Estimates, from a fitted model

compound | ML-estimated highest phonon frequency [cm⁻¹]
Cu3H4K2O12P4: 2035
Dy3IrBr3: 220
CaH2CBrO3: 3270
Tb2Pt2S7: 379
Mn11N7Na3: 592
Sn1.5Ge1.5N4: 834
ZnGeAs1.98Bi0.02: 275
As2Ti: 311